Surrogate-model predictions

SiGe (110)/CuGaSe2 (110) interface by ML-predicted r²SCAN+rVV10 => work of separation 1.84 J/m²
Mo (110)/MgSiAs2 (001) interface by ML-predicted r²SCAN+rVV10 (remark: this method failed a lab check: work of separation) => work of separation 3.12 J/m²
Ti3AlC (111)/FeNi (001) interface by ML-predicted r²SCAN+rVV10 => work of separation 4.65 J/m²
AlAs (110)/Sr3As4 (110) interface by ML-predicted r²SCAN+rVV10 => work of separation 0.85 J/m²